Machine-learning estimates, not calculations

compound; method; remark; result
CuSe2(010) [Pnnm] covered by Ta2Se(001) [P4/nmm]; surrogate r²SCAN+rVV10; -; interface separation energy 0.39 J/m²
V8N(100) [P42/mnm] covered by NbC(100) [Fm-3m]; surrogate r²SCAN+rVV10; -; interface separation energy 4.32 J/m²
AlGaN2(100) [Pmc21] [wurtzite (11-20)] covered by SrCaSi(001) [Pnma]; surrogate r²SCAN+rVV10; -; interface separation energy 1.33 J/m²
Ti2O3(0001) [R-3c] covered by Mo(110) [Im-3m]; surrogate r²SCAN+rVV10; -; interface separation energy 2.31 J/m²
NbPd3(001) [I4/mmm] covered by NbP(103) [I41md]; surrogate r²SCAN+rVV10; -; interface separation energy 3.93 J/m²
Pd4S(100) [P-421c] covered by Co2MnGa(110) [Fm-3m]; surrogate r²SCAN+rVV10; -; interface separation energy 3.84 J/m²
LiF(100) [Fm-3m] covered by Tc(0001) [P63/mmc]; surrogate r²SCAN+rVV10; this method failed a lab check: work of separation; interface separation energy 0.48 J/m²
GaGeTe(0001) [R-3m] covered by Te(10-10) [P3121]; surrogate r²SCAN+rVV10; -; interface separation energy 0.24 J/m²
K2SnCl6(100) [Fm-3m] covered by PbSe(100) [Fm-3m]; surrogate r²SCAN+rVV10; -; interface separation energy 0.19 J/m²
Be(0001) on Na2O(110) (antifluorite structure); surrogate r²SCAN+rVV10; this method failed a lab check: a work of adhesion's change between two substrates; work of interfacial separation per unit area 1.44 J/m²
HfIr3(110) [Pm-3m] covered by SrRuO3(100) [Pnma]; surrogate r²SCAN+rVV10; -; interface separation energy 3.13 J/m²
Th3Sb4(110) [I-43d] covered by Pd3B(001) [Pnma]; surrogate r²SCAN+rVV10; this method failed a lab check: work of separation; interface separation energy 2.3 J/m²
Mg3Sb2(0001) [P-3m1] covered by YSi(001) [Cmcm]; surrogate r²SCAN+rVV10; this method failed a lab check: work of separation; interface separation energy 1.33 J/m²
La2O3(0001) [P-3m1] covered by SiTe2(10-10) [P-3m1]; surrogate r²SCAN+rVV10; this method failed a lab check: work of separation; interface separation energy 0.31 J/m²
P42/nmc HfO2(001) on I4/mmm Sr2ZnN2(001); surrogate r²SCAN+rVV10; -; interface separation energy 0.81 J/m²
Pb3O4(110) [Pbam] covered by AgScSe2(0001) [P-3m1]; surrogate r²SCAN+rVV10; -; interface separation energy 0.8 J/m²
ZnAl2Te4(100) [I-4] covered by Cu3TaTe4(100) [P-43m]; surrogate r²SCAN+rVV10; -; interface separation energy 0.42 J/m²
BeF2(10-10) [P3121] covered by MoSi2(110) [I4/mmm]; surrogate r²SCAN+rVV10; this method failed a lab check: work of separation; interface separation energy 0.63 J/m²
ZrSe3(101) [P21/m] covered by TiIr3(100) [Pm-3m]; surrogate r²SCAN+rVV10; this method failed a lab check: work of separation; interface separation energy 2.89 J/m²
CuSbS2(001) [Pnma] covered by B6P(01-12) [R-3m]; surrogate r²SCAN+rVV10; -; interface separation energy 1.93 J/m²
YGe(001) [Cmcm] covered by TmMg(100) [Pm-3m]; surrogate r²SCAN+rVV10; -; interface separation energy 2.07 J/m²
LaAsTe(001) [Pnma] covered by Ag(110) [Fm-3m]; surrogate r²SCAN+rVV10; this method failed a lab check: work of separation; interface separation energy 1.24 J/m²
RbDyO2(10-14) [R-3m] covered by Co(10-10) [P63/mmc]; surrogate r²SCAN+rVV10; this method failed a lab check: work of separation; interface separation energy 1.09 J/m²
RbCaF3(100) [Pm-3m] covered by ZrRu(110) [Pm-3m]; surrogate r²SCAN+rVV10; this method failed a lab check: work of separation; interface separation energy 1.24 J/m²